| crystal | symmetry | system | theory | remark | result |
|---|---|---|---|---|---|
| bismuth molybdenum oxide (Bi₂₈Mo₂O₄₇) | P1 | substitutional nitrogen on the oxygen site | an ML model of the study of a defect (r²SCAN, against HSE06's band edges) | further charges may be stable | energy of formation of the defect with the Fermi energy at the gap centre, in the growth limit that favours it 2.01 eV |
| TiO₂ (titania) | P4₂/mnm | substitutional vanadium on the titanium site, at the chemical potential limit most favorable to the defect | ML-r²SCAN with HSE06 band edges | further charges may be stable | formation energy for E_F in the middle of the band gap -0.01 eV |
| strontium zinc oxide (Sr₂ZnO₃) | Cmc2₁ | missing oxygen atom, at the chemical potential limit most favorable to the defect | ML-r²SCAN with HSE06 band edges | further charges may be stable | formation energy for E_F in the middle of the band gap 0.70 eV |
| barium beryllium oxide (Ba₃BeO₄) | R3̄c | magnesium in an interstitial position | an ML model of the study of a defect (r²SCAN, against HSE06's band edges) | further charges may be stable | energy of formation of the defect with the Fermi energy at the gap centre, in the growth limit that favours it 0.48 eV |
| V₂O₅ (vanadia) | Pmmn | missing oxygen atom, at the chemical potential limit most favorable to the defect | ML-r²SCAN+rVV10 with HSE06 band edges | further charges may be stable | formation energy for E_F in the middle of the band gap -0.67 eV |
| Mg4VS5 | I4/m | S on Mg's site, in the growth that favours it most | ML-r²SCAN+rVV10 with HSE06 band edges | further charges may be stable | formation energy for E_F in the middle of the band gap 2.44 eV |
| magnesium gold hafnium oxide (MgAu₂HfO₄) | P2/m | substitutional nitrogen on the oxygen site | an ML model of the study of a defect (r²SCAN, against HSE06's band edges) | further charges may be stable | energy of formation of the defect with the Fermi energy at the gap centre, in the growth limit that favours it 3.76 eV |
| ordered Ga₀.₈₇₅Al₀.₁₂₅P | F4̄3m | nitrogen in an interstitial position, at the chemical potential limit most favorable to the defect | ML-r²SCAN with HSE06 band edges | further charges may be stable | formation energy for E_F in the middle of the band gap 3.61 eV |
| LiTaO₃ (lithium metatantalate) | R3c | platinum in an interstitial position, at the chemical potential limit most favorable to the defect | ML-r²SCAN with HSE06 band edges | further charges may be stable | formation energy for E_F in the middle of the band gap 2.11 eV |
| AsLi₇O₆ | R3 | oxygen self-interstitial, at the chemical potential limit most favorable to the defect | ML-r²SCAN with HSE06 band edges | further charges may be stable | formation energy for E_F in the middle of the band gap 2.75 eV |
| ordered Mg₀.₂Zn₀.₈S | P3m1 | sodium in an interstitial position, at the chemical potential limit most favorable to the defect | ML-r²SCAN with HSE06 band edges | further charges may be stable | formation energy for E_F in the middle of the band gap 0.86 eV |
| Sb4Se3S3 | Pmc21 | interstitial C | an ML model of the study of a defect (r²SCAN+rVV10, against HSE06's band edges) | further charges may be stable | energy of formation of the defect with the Fermi energy at the gap centre, in the growth limit that favours it 2.57 eV |